Estimates from a network trained on simulations for real and hypothetical materials (not first-principles results):

amorphous 43.8SnO₂–37.9ZnO–18.3Ta₂O₅ (mol%)
functional: ML-r²SCAN+rVV10
remark: a learned potential made the glass
mass density: 7.0 g/cm³

B2O2S (P-3m1), O and S on each other's sites, charge: 0
functional: ML-r2SCAN
defect formation energy E_form of a closely spaced antisite pair: 3.1 eV

ML SnSe/Sb(01-12)
functional: ML-r²SCAN+rVV10 with HSE06 band edges
remark: this method failed a lab check
Schottky barrier to the conduction band: 0.9 eV

I4/mcm Mo5Si3(110) on P63/mmc BaAgP(10-12)
functional: ML-r²SCAN+rVV10 with HSE06 band edges
remark: this method failed a lab check
Schottky barrier to the conduction band: 0.3 eV

a-Si₅Se₇₁Te₂₄
functional: ML-r²SCAN+rVV10
remark: a learned potential made the glass
tensile modulus: 14 GPa

ML antimonene/CoSi₂(111)
functional: ML-r²SCAN+rVV10 with HSE06 band edges
remark: this method failed a lab check
Schottky barrier to the conduction band: 1.0 eV

cubic SrO(100)/hexagonal AlN(10-10) heterointerface
functional: ML-r²SCAN+rVV10 with HSE06 band edges
ΔEv (film relative to the substrate): -1.0 eV

ordered Al₀.₅Ga₀.₅F₃ (Pm)
functional: ML-r2SCAN
remark: without LO-TO splitting
ω_max(Γ): 705 1/cm

PaRbAs₂ (R-3m), substitutional antimony impurity at the protactinium site, in the growth that favours it most
functional: ML-r²SCAN with HSE06 band edges
remark: further charges may be stable
defect formation energy with EF halfway between the VBM and CBM: 1.3 eV

trigonal Se(10-10)/antifluorite Li₂O(111) heterointerface, lattice match 2
functional: ML-r²SCAN+rVV10 with HSE06 band edges
ΔEv (film relative to the substrate): 0.4 eV

C₂H₁₂ClNNa₂O₈P₂(100) surface (P2₁/m)
functional: ML-r²SCAN+rVV10
E_surf: 0.3 J/m2

a-SiO₂/a-HfO₂ (oxide layer: 50% Ho + 50% Zr)
functional: ML-r2SCAN
remark: a learned potential made the glass; this method failed a lab check; the HfO2 is largely crystalline
ΔVt: -0.21 V

a-Si₀.₉₆Al₀.₀₄O₁.₅₄N₀.₂₉₃
functional: ML-r²SCAN+rVV10
remark: a learned potential made the glass
ΔE_form: -2.6 eV atom⁻¹

amorphous Si71La29 oxynitride with 5% N
functional: an ML model of a learned potential
mass density: 3.6 g/cm³

Zn₂SrO₃ (Immm)
functional: ML-r2SCAN
ε(0): 23

Rh₄LaCa(110) surface (F-43m)
functional: ML-r2SCAN
WF: 3.5 eV